Crystal & Functional & Remark & Static dielectric constant ε$_{0}$ \\
\hline
amorphous Ti$_{0.75}$Sn$_{0.25}$O$_{2}$ & ML-r2SCAN & a learned potential made the glass & 25 \\
amorphous Si$_{0.27}$Te$_{0.13}$Se$_{0.6}$ & ML-r2SCAN & a learned potential made the glass & 7.0 \\
amorphous Si$_{0.45}$Ta$_{0.38}$Te$_{0.17}$O$_{2.19}$ & ML-r2SCAN & a learned potential made the glass & 10 \\
amorphous Ge23Si22Te55 & ML-r2SCAN & a learned potential made the glass & 17 \\
amorphous Hf76Al13La11 oxide & ML-r2SCAN & a learned potential made the glass & 19 \\
amorphous Hf$_{0.75}$Sb$_{0.25}$ & ML-r2SCAN & a learned potential made the glass & 18 \\
amorphous Zr$_{0.43}$Si$_{0.31}$H$_{0.26}$ (ρ = 2.492 g/cm³) & ML-r2SCAN & a learned potential made the glass & 18 \\
amorphous Pb$_{0.67}$Nb$_{0.27}$W$_{0.06}$O$_{1.525}$ & ML-r2SCAN & a learned potential made the glass & 23 \\
amorphous Si–N–H (59 at.% Si, 28 at.% N and 13 at.% H, ρ = 2.984 g/cm³) & ML-r2SCAN & a learned potential made the glass & 14 \\
amorphous Sb39Ag31Te22S8 & ML-r2SCAN & a learned potential made the glass & 34 \\
amorphous SiTiO$_{x}$N$_{y}$ (Si:Ti = 75:25, O:N = 61:39) & ML-r2SCAN & a learned potential made the glass & 9 \\
amorphous La41Zr34Ta25 oxide & ML-r2SCAN & a learned potential made the glass & 23 \\
amorphous Zn56Ti19Hf16Zr9 oxide & ML-r2SCAN & a learned potential made the glass & 19 \\
amorphous B$_{0.48}$Na$_{0.4}$Ti$_{0.12}$O$_{1.16}$ & ML-r2SCAN & a learned potential made the glass & 6.8 \\
amorphous SiAlO$_{x}$N$_{y}$ (Si:Al = 58:42, O:N = 33:67) & ML-r2SCAN & a learned potential made the glass & 9 \\
amorphous Ge$_{0.24}$As$_{0.25}$Se$_{0.51}$ & ML-r2SCAN & a learned potential made the glass & 11 \\